Estimated by a model fitted to DFT

Compound & Symmetry & Case & Method & Remark & Result \\
\hline
wurtzite GaN & - & Li on Ga's site next to Sr on Ga's site & ML-HSE06 & shallow levels aren't counted & energy of the -2/-3 transition above the valence band top 2.2 eV \\
α-Al2O3 & - & Re occupying one Al site immediately neighbouring Mg occupying one Al site & ML-predicted HSE06 & shallow levels aren't counted & transition level above valence band (0/-1) 5.14 eV \\
4H-SiC & - & F on C's site next to S on Si's site & estimated HSE06 & shallow levels aren't counted & ε(+1/0) referenced to the valence band edge 2.44 eV \\
bulk hexagonal BN & - & Mo_B-F_i pair & surrogate HSE06 & - & binding energy with the Fermi level at the valence band's top 0.92 eV \\
low quartz (SiO2) & - & Fe_Si substitution paired with a zirconium atom occupying a silicon site & ML-HSE06 & - & stabilization energy of the pair in Fe_Si(0) + Zr_Si(0) → Fe_Si–Zr_Si(0) 0.3 eV \\
monoclinic ZrO2 & P21/c & vacancy on the Zr site next to an extra, interstitial N atom & estimated HSE06 & shallow levels aren't counted & transition level for -2/-3 relative to the VBM 3.21 eV \\
monoclinic HfO2 & - & Hf_O-P_Hf complex & estimated HSE06 & shallow levels aren't counted & 0/-1 thermodynamic level (from VBM) 3.9 eV \\
GeO2 & P42/mnm & Ga on interstitial sites with charge +3, rutile & ML-HSE06 & - & migration enthalpy 0.28 eV \\
beta-Ga2O3 & C2/m & Sn on Ga's site next to interstitial Ni & ML-estimated HSE06 & shallow levels aren't counted & +2/+1 level relative to the VBM 2.74 eV \\
zinc-blende ZnSe & - & K interstitial and the Si-on-Zn substitution on neighbouring sites & ML-estimated HSE06 & - & complex binding energy, Si_Zn(+2) + K_i(+1) → Si_Zn–K_i(+3) -0.72 eV \\
zinc-blende InP & - & F on the P sublattice next to an empty P lattice site & ML-predicted HSE06 & shallow levels aren't counted & thermodynamic charge transition level (+2/+1) from the valence band 0.49 eV \\
wurtzite AlN & P63mc & Sc on Al's site next to Zr on Al's site & ML-HSE06 & shallow levels aren't counted & (+1/0) level measured from the valence band maximum 4.26 eV \\